Estimates, from a fitted model

For each compound: ML-estimated volume modulus [GPa]; ML-estimated Debye temperature Θ_D [K]; ML-estimated thermal conductivity κ [W/(cm K)]; ML-estimated highest phonon frequency ω_max [wavenumbers]; ML-estimated formation enthalpy per atom [eV/atom]
Zn(CO)2: 61 373 0.0343 1935 -0.88
SmFe4Ge12: 110 382 0.0460 292 -0.19
NaAlGe2O6: 120 579 0.054 948 -2.42
MnBi2PtO6: 110 279 0.0228 633 -1.27
P4/ncc WO2.82Os0.18: 150 375 0.0393 970 -2.01
BaVAgO4: 63 263 0.0113 869 -2.33
P6_3/mmc GaMn2C: 150 479 0.164 657 -0.15
ZnGeO3: 200 491 0.072 715 -1.94
H2O7: 8.0 264 0.0239 2920 0.01
S3SiSr: 38 290 0.0122 600 -1.58
CeGaSi: 90 367 0.0311 369 -0.72
I4/mcm As5In3: 50 216 0.0224 245 -0.15
AlCrSiPtRh8: 240 347 0.127 337 -0.43
Cs4CaI6: 11 107 0.00496 129 -1.82
Cd0.85Be0.15Te: 44 168 0.0165 397 -0.48
La0.98Y0.02N0.94: 120 358 0.0404 283 -1.59